Estimates from a network trained on simulations for real and hypothetical materials:

When a Pt(001) coating on rock salt-structured NbN(001) is calculated with ML-r2SCAN+rVV10 (remark: this method failed a lab check), the work of separation W_sep is 3.46 J/m2.